BaScO2F (P4/mmm, #123) by ML-DFT-r2SCAN -> VB1–VB2 splitting 0.172 eV
KAl(NH2)4 (P4/n, #85) by ML-r²SCAN+rVV10 -> VB1–VB2 splitting 0.002 eV
Cu2CdGeS2Se2 (C2, #5) by ML-r²SCAN+rVV10 -> VB1–VB2 splitting 0.001 eV
RbCs2TaSe4 (rubidium cesium tantalum selenide) (I-42m, #121) by ML-r²SCAN+rVV10 -> VB1–VB2 splitting 0.003 eV
SrCu2S2 (strontium copper sulfide) (Pnma, #62) by ML-DFT-r2SCAN -> VB1–VB2 splitting 0.004 eV
Si11H9F2NO2 (P-1, #2) by ML-r²SCAN+rVV10 -> VB1–VB2 splitting 0.069 eV
HfSc2Ir2Se5S3 (Cm, #8) by ML-DFT-r2SCAN -> VB1–VB2 splitting 0.124 eV
Ga3BO6 (C2, #5) by ML-DFT-r2SCAN -> VB1–VB2 splitting 0.117 eV
K2Fe2Te3Se (Pccm, #49) by ML-r²SCAN+rVV10 -> VB1–VB2 splitting 0.040 eV
TePdPb2S2O6 (P-1, #2) by ML-r²SCAN+rVV10 -> VB1–VB2 splitting 0.300 eV
Si2Sn4GeBi2O12 (C2, #5) by ML-DFT-r2SCAN -> VB1–VB2 splitting 0.258 eV
Ho2SnS5 (holmium tin sulfide) (I213, #199) by ML-DFT-r2SCAN -> VB1–VB2 splitting 0.008 eV
NaAgHfO3 (sodium silver hafnium oxide) (C2/c, #15) by ML-DFT-r2SCAN -> VB1–VB2 splitting 0.118 eV
Ba2InAsO (P4/m) by ML-r²SCAN+rVV10 -> VB1–VB2 splitting 0.542 eV
CsK2BiCl6 (R3) by ML-r²SCAN+rVV10 -> VB1–VB2 splitting 0.610 eV
SrAuH3 (C2/c) by ML-DFT-r2SCAN -> VB1–VB2 splitting 0.242 eV